Mg2Zn14Sn16Sb3As21P8 (space group R-3m)
functional: ML-DFT (r2SCAN)
universal anisotropy factor AU: 0.5

Hf6Rh7Ti16 intermetallic (space group Fm-3m, #225)
functional: ML-DFT (r2SCAN)
universal anisotropy factor AU: 0.14

Yb2IrInTe (space group P4/mmm)
functional: ML-r2SCAN+rVV10
universal anisotropy factor AU: 1.3

silver zirconium titanium sulfide AgZrTiS4 (space group Imma, #74)
functional: ML-DFT (r2SCAN)
universal anisotropy factor AU: 0.6

scandium tantalum phosphide Sc2TaP (space group Cmcm, #63)
functional: ML-DFT (r2SCAN)
universal anisotropy factor AU: 0.3

Ta3Fe2Zn intermetallic (space group P4/mmm, #123)
functional: ML-DFT (r2SCAN)
universal anisotropy factor AU: 0.5

La2Te3 (space group Cc)
functional: ML-r2SCAN+rVV10
universal anisotropy factor AU: 0.3

nickel gallium selenide Ni5GaSe8 (space group F-43m, #216)
functional: ML-DFT (r2SCAN)
universal anisotropy factor AU: 0.14

CaWS4 (space group I41/a)
functional: ML-DFT (r2SCAN)
universal anisotropy factor AU: 0.6

Ca5Al7Ag4Au2 intermetallic (space group Pnma, #62)
functional: ML-DFT (r2SCAN)
universal anisotropy factor AU: 0.24

Y4PdIn3 intermetallic (space group Pmm2, #25)
functional: ML-DFT (r2SCAN)
universal anisotropy factor AU: 1.8

magnesium manganese indium nitride MgMn4InN2 (space group P-6m2, #187)
functional: ML-DFT (r2SCAN)
universal anisotropy factor AU: 0.05

barium iridium tantalum sulfide Ba2IrTaS6 (space group Fm-3m, #225)
functional: ML-DFT (r2SCAN)
universal anisotropy factor AU: 0.26

strontium lanthanum tungsten oxide Sr2LaWO6 (space group P-1, #2)
functional: ML-r2SCAN+U
universal anisotropy factor AU: 0.7

Zn2Zr2Rh3 intermetallic (space group R-3m, #166)
functional: ML-DFT (r2SCAN)
universal anisotropy factor AU: 1.2

CoPtAl4 intermetallic (space group P4/mmm, #123)
functional: ML-DFT (r2SCAN)
universal anisotropy factor AU: 0.22

Y5Rh2Au intermetallic (space group I4/mcm, #140)
functional: ML-DFT (r2SCAN)
universal anisotropy factor AU: 0.7

La2In10Sn3Bi7 (space group P2/m)
functional: ML-r2SCAN+rVV10
universal anisotropy factor AU: 1.2

Zn9Co20Ag3 intermetallic (space group Cm, #8)
functional: ML-DFT (r2SCAN)
universal anisotropy factor AU: 1.4

BaCu7Zn5 (space group Imm2)
functional: ML-DFT (r2SCAN)
universal anisotropy factor AU: 1.7

yttrium cobalt titanium nitride Y2CoTi2N5 (space group Cmcm, #63)
functional: ML-DFT (r2SCAN)
universal anisotropy factor AU: 0.07

Y4AlCoBPdPt4 (space group P3m1, #156)
functional: ML-DFT (r2SCAN)
universal anisotropy factor AU: 0.4

Zr2NbSn intermetallic (space group P4/mmm, #123)
functional: ML-DFT (r2SCAN)
universal anisotropy factor AU: 0.7

KCu3P3O8F6 (space group C2/c, #15)
functional: ML-DFT (r2SCAN)
universal anisotropy factor AU: 2.0